InSbSe (R-3m), neutral Se vacancy, Se-rich by ML-r2SCAN+rVV10 -> ΔE_f 2.53 eV
orthorhombic Ba₃AlSb₃ (Cmce), V_Sb⁰ center, Sb-rich regime by ML-r2SCAN+rVV10 -> ΔE_f 2.99 eV
monoclinic Al₁₃TiO₇N₉ (Pm), V_N⁰ center, N-rich regime by ML-r²SCAN -> ΔE_f 5.27 eV
cubic Gd₃Mo (Fm3̄m), V_Mo⁰ center, Mo-rich regime by ML-r²SCAN -> ΔE_f 0.49 eV
tetragonal Na₂ZnSiSe₄ (P4/nbm), V_Na⁰ center, Na-rich regime by ML-r2SCAN+rVV10 -> ΔE_f 3.04 eV
tetragonal LiNpN₂ (I4₁/amd), V_N⁰ center, N-rich regime by ML-r²SCAN -> ΔE_f 2.30 eV
GeNb(VO4)3 (R3c), neutral O vacancy, O-rich by ML-HSE06 -> ΔE_f 3.60 eV
triclinic Zr₂Ga₂Si₃Te₉ (P1̄), V_Te⁰ center, Te-rich regime by ML-r²SCAN -> ΔE_f 2.06 eV
hexagonal Ni₂In₃ (P6₃/mmc), V_Ni⁰ center, Ni-rich regime by ML-r²SCAN -> ΔE_f 0.49 eV
Y3ScSi5Pd3 (Pca21), neutral Pd vacancy, Pd-rich by ML-r²SCAN -> ΔE_f 2.29 eV
trigonal Sr₂PdC₆H₃ (P3̄c1), V_Sr⁰ center, Sr-rich regime by ML-r²SCAN -> ΔE_f 3.33 eV
monoclinic SrCuP₂ (C2/m), V_Sr⁰ center, Sr-rich regime by ML-r²SCAN -> ΔE_f 3.79 eV
monoclinic Ca₂ZnP₂ (P2₁/c), V_Zn⁰ center, Zn-rich regime by ML-r2SCAN+rVV10 -> ΔE_f 2.18 eV
tetragonal Ca₂CuFeO₃S (P4/nmm), V_Fe⁰ center, Fe-rich regime by ML-r²SCAN -> ΔE_f 3.26 eV
GdYbV2O8 (I-4m2), neutral Yb vacancy, Yb-rich by ML-r²SCAN -> ΔE_f 12.14 eV
LiScTi2O6 (Pmc21), neutral O vacancy, O-rich by ML-r²SCAN -> ΔE_f 5.91 eV